# Values estimated by a neural network for real and hypothetical materials (not calculations)

Mo1 O6 Te1 Zn1 (P2_12_12, no. 18), Fe at the Zn position
functional: ML-r²SCAN+rVV10 with HSE06 band edges
remark: further charges may be stable
(+/0) charge transition level above the VBM: 2.56 eV

barium hexafluorostannate (BaSnF6) (R-3, no. 148), Fe at the Sn position
functional: ML-DD-RSH-CAM
remark: further charges may be stable
(+/0) charge transition level above the VBM: 3.23 eV

K3 O6 Pa1 Sr2 (C2/m, no. 12), W at the K position
functional: ML-HSE06
remark: further charges may be stable
(+/0) charge transition level above the VBM: 4.00 eV

β-tellurium(VI) oxide, Br at the O position
functional: ML-HSE06
remark: further charges may be stable
(+/0) charge transition level above the VBM: 2.94 eV

Cu6 Nb1 Se8 V1 (F-43m, no. 216), Cu-on-vanadium antisite defect
functional: ML-HSE06
remark: further charges may be stable
(+/0) charge transition level above the VBM: 0.01 eV

Ge1 K2 Mn1 S2 Se2 (Fmm2, no. 42), Ni at the Ge position
functional: ML-HSE06
remark: further charges may be stable
(+/0) charge transition level above the VBM: 0.14 eV

Mg2 S3 Sr1 (P-3m1, no. 164), Mn at the Mg position
functional: ML-HSE06
remark: further charges may be stable
(+/0) charge transition level above the VBM: 0.60 eV

Dy2 Pb1 Te4 (P2/m, no. 10), Pb self-interstitial
functional: ML-HSE06
remark: further charges may be stable; 4f levels left out
(+/0) charge transition level above the VBM: 1.37 eV